## Na5CuO2Se [P4/mmm]
ML-r2SCAN shifted to the HSE06 gap results
ideal solar cell efficiency η (thickness L = 0.5 μm, direct absorption): 1.3 %

## Ag2CdGeS4 [Pc]
ML-DFT-r2SCAN results
largest squared electromechanical coupling coefficient for thickness vibration: 2.03 %

## Y2Ni2Zn [Cmmm]
ML-DFT-r2SCAN results
real relative permittivity (n² − k²) at 633 nm: -5.5

## Ca3Ag4Zn2 [C2/m]
ML-DFT-r2SCAN results
TD: 203 K

## SrCaCdAsP [I-4m2]
ML-DFT-r2SCAN results
valence-band Fröhlich constant: 0.88

## NaNi9Rh2 [I41/amd]
ML-DFT-r2SCAN results
remark: probably metallic, and in good metals electrons carry most of the heat
minimal lattice thermal conductivity (k_min): 1.19 W/m·K

## Sc3Ga4 [Immm]
ML-DFT-r2SCAN results
ε2 at 2 eV excluding the intraband (Drude) term: 16.6

## CsSn2(PO4)3 [R-3]
ML-DFT-r2SCAN results
largest gap in the phonon spectrum: 316 cm-1

## Ac4Zn3Ni [R-3m]
ML-DFT-r2SCAN results
free-carrier plasma energy without interband screening: 3.88 eV

## MoMg2GaGe [Cm]
ML-DFT-r2SCAN results
D(EF): 0.304 per eV per atom

## BaMg2GaPd [Fddd]
ML-DFT-r2SCAN results
remark: probably metallic, and in good metals electrons carry most of the heat
minimal lattice thermal conductivity (k_min): 0.471 W/m·K

## Sc3Pt2In3 [P-62m]
ML-DFT-r2SCAN results
C_abs/V of a small sphere in water (400–700 nm): 17.8 μm²/μm³